Formula  Space group  Functional  Daylight through a 10 nm film [%]
Pd₃AgCu₂  Cmmm  ML-r2SCAN meta-GGA  28.2
Zr₁₂In₃Co₂Sb  P6̄2m  ML-r2SCAN meta-GGA  24.1
W₂Os  Pmma  ML-r2SCAN meta-GGA  16.0
Ba2AlSn2  C2/m  ML-r2SCAN meta-GGA  28.1
Mg3Pd6Bi  Immm  ML-r2SCAN meta-GGA  30.6
SrPt2Ag4  P42/mnm  ML-r2SCAN meta-GGA  31.2
Cu₄Mn₅Si  C2/m  ML-r2SCAN meta-GGA  25.8
Zr₆NiGe₂  P6̄2m  ML-r2SCAN meta-GGA  24.7
ScMgIr₂  P4/mmm  ML-r2SCAN meta-GGA  27.3
MnGaP  Pnma  ML-r2SCAN meta-GGA  20.0
Zr₃Rh₄O₄  C2/m  ML-r2SCAN meta-GGA  30.3
Mn16Ni47Be  I4/mmm  ML-r2SCAN meta-GGA  16.8
LaCu3Zn  I4mm  ML-r2SCAN meta-GGA  35.2
Sn₃Co  Cmcm  ML-r2SCAN meta-GGA  12.8
Ca₂Sb₃  Immm  ML-r²SCAN+rVV10  32.0
Mg₉In₁₂Sb₄Te₈  Pm  ML-r2SCAN meta-GGA  29.3